# Learned estimates of DFT results for possibly hypothetical materials

Calculations on the NaTaO₃–CaHfO₃ heterointerface, pseudomorphic on SrHf₀.₂₅Ti₀.₇₅O₃(001) with an ML model of a dielectric-dependent hybrid + SOC (remark: this method failed a lab check) yield a hole barrier from the first layer into the second of 0.17 eV.
With an ML model of a dielectric-dependent hybrid + SOC, we obtain for the Ba₀.₅Pb₀.₅Hf₀.₅Ti₀.₅O₃–PbTi₀.₅Zr₀.₅O₃ heterointerface, pseudomorphic on K₀.₅Ag₀.₅NbO₃(001) (remark: this method failed a lab check) a hole barrier from the first layer into the second of -0.32 eV.
Calculations on PbSnO3/Ba0.5Sr0.5ZrO3 on LaScO3(001) with an ML model of a dielectric-dependent hybrid + SOC (remark: this method failed a lab check) yield a hole barrier from the first layer into the second of 0.94 eV.
With an ML model of a dielectric-dependent hybrid + SOC, we obtain for the SrSnO₃–KTaO₃ heterointerface, pseudomorphic on Ba₀.₅Ca₀.₅ZrO₃(001) (remark: this method failed a lab check) a hole barrier from the first layer into the second of -0.54 eV.
With an ML model of a dielectric-dependent hybrid + SOC, we obtain for Ba0.5Pb0.5SnO3/BaSn0.25Ti0.75O3 on Ca0.5Pb0.5SnO3(001) (remark: this method failed a lab check) a hole barrier from the first layer into the second of 0.08 eV.
Calculations on the Pb₀.₅Sr₀.₅ZrO₃–Na₀.₅K₀.₅TaO₃ heterointerface, pseudomorphic on BaSnO₃(001) with an ML model of a dielectric-dependent hybrid + SOC (remark: this method failed a lab check) yield a hole barrier from the first layer into the second of 0.70 eV.
With an ML model of a dielectric-dependent hybrid + SOC, we obtain for the β-Al₀.₅In₀.₂₅Ga₁.₂₅O₃–β-Al₁.₅In₀.₂₅Ga₀.₂₅O₃ heterointerface, pseudomorphic on β-Al₀.₂₅In₀.₅Ga₁.₂₅O₃(2̄01) (remark: this method failed a lab check) a hole barrier from the first layer into the second of 0.36 eV.
Calculations on SrGeO3/PbHf0.5Sn0.5O3 on SrZr0.5Ti0.5O3(001) with an ML model of a dielectric-dependent hybrid + SOC (remark: this method failed a lab check) yield a hole barrier from the first layer into the second of -0.52 eV.
With an ML model of a dielectric-dependent hybrid + SOC, we obtain for SrHfO3/LaScO3 on SrTiO3(001) (remark: this method failed a lab check) a hole barrier from the first layer into the second of -0.54 eV.
With an ML model of a dielectric-dependent hybrid + SOC, we obtain for the β-Ga₁.₅In₀.₅O₃–β-Ga₀.₅Al₁.₅O₃ heterointerface, pseudomorphic on β-Ga₂O₃(001) (remark: this method failed a lab check) a hole barrier from the first layer into the second of 0.42 eV.
With an ML model of a dielectric-dependent hybrid + SOC, we obtain for KTaO3/BiAl0.25Sc0.75O3 on Ba0.5Ca0.5TiO3(001) (remark: this method failed a lab check) a hole barrier from the first layer into the second of -1.12 eV.
Calculations on SrHfO3/Ba0.5Pb0.5SnO3 on SrTiO3(001) with an ML model of a dielectric-dependent hybrid + SOC (remark: this method failed a lab check) yield a hole barrier from the first layer into the second of -0.51 eV.
Calculations on β-Al0.75In0.5Ga0.75O3/β-Al0.75In0.25GaO3 on β-In0.25Ga1.75O3(−201) with an ML model of a dielectric-dependent hybrid + SOC (remark: this method failed a lab check) yield a hole barrier from the first layer into the second of 0.19 eV.
With an ML model of a dielectric-dependent hybrid + SOC, we obtain for the β-Ga₁.₇₅Al₀.₂₅O₃–β-In₀.₅Al₀.₅GaO₃ heterointerface, pseudomorphic on β-Al₀.₅Ga₁.₅O₃(2̄01) (remark: this method failed a lab check) a hole barrier from the first layer into the second of -0.46 eV.
Calculations on the Bi₀.₅Y₀.₅ScO₃–Sr₀.₅Ba₀.₅TiO₃ heterointerface, pseudomorphic on SrZr₀.₇₅Sn₀.₂₅O₃(001) with an ML model of a dielectric-dependent hybrid + SOC (remark: this method failed a lab check) yield a hole barrier from the first layer into the second of 0.31 eV.
Calculations on the Pb₀.₅Ba₀.₅SnO₃–Sr₀.₅Ba₀.₅HfO₃ heterointerface, pseudomorphic on BaSnO₃(001) with an ML model of a dielectric-dependent hybrid + SOC (remark: this method failed a lab check) yield a hole barrier from the first layer into the second of 0.35 eV.